# Estimates from a network trained on simulations for possibly hypothetical materials (not simulated directly)

[ML-r²SCAN] Li3Al3Te2O12 in Ia-3d: Young modulus = 196 GPa
[ML-r2SCAN+rVV10] Cd3BeTe4 in Pmn21: Young modulus = 46.4 GPa
[ML-r²SCAN] Cs3PdH7 in P4/mbm: Young modulus = 17.5 GPa
[ML-GGA-PBEsol] dihafnium nitride in P-3m1: Young modulus = 255 GPa